Estimates, from a fitted model

Columns: ML-estimated average volume per atom [Å³ per atom]; ML-estimated thermal conductivity [W/mK]; ML-estimated Debye temperature θ_D [K]
Al<sub>6</sub>Zn<sub>4</sub>SeO<sub>12</sub> | 12.82, 7.1, 536
Ba<sub>2</sub>NiCs<sub>2</sub>(SeO)<sub>2</sub> | 29.2, 0.87, 156
K<sub>3</sub>B<sub>5</sub>SO<sub>8</sub> [P2<sub>1</sub>/c] | 13.82, 2.42, 422
AlCd2RuSe6 | 24.0, 0.92, 209
Zn<sub>6</sub>O<sub>5</sub>I<sub>2</sub> | 17.58, 2.91, 257
ScFe0.97Ni0.03Ge | 15.83, 4.59, 412
CdSi<sub>7</sub>H<sub>6</sub>IO<sub>2</sub> | 18.05, 1.94, 260
In<sub>3</sub>AsSe<sub>3</sub> | 28.4, 1.50, 185